Output of a DFT surrogate for real and hypothetical materials:

ML-HSE gives Mg3Sr2O5 (space group R-3m, No. 166) a predicted band gap of 4.84 eV.
ML-GW (G0W0 from r²SCAN) gives Sc11Nb3O24 (space group P1, No. 1) a predicted band gap of 5.27 eV.
ML-HSE gives RhSbSe (space group Pmn21, No. 31) a predicted band gap of 0.31 eV.
ML-HSE predicts that Li2MgRuO4 (space group P2/m, No. 10) has a predicted band gap of 1.86 eV.